Task: estimate the ML-DFT-r2SCAN result for YLaMoO6 (space group P2_12_12_1, no. 19).
Answer: volume 13.6 Å3/atom

Task: estimate the ML-r²SCAN+rVV10 result for Ba9Sr11Si12Bi2 (space group P2, no. 3).
Answer: volume 33.9 Å3/atom

Q: What does ML-r²SCAN+rVV10 give for Na2BiLaTe4 (space group P2_1, no. 4)?
A: The volume is 33.2 Å3/atom.

Q: What does ML-DFT-HSE06 give for NbFeCuNiO6 (space group P3121)?
A: The volume is 10.8 Å3/atom.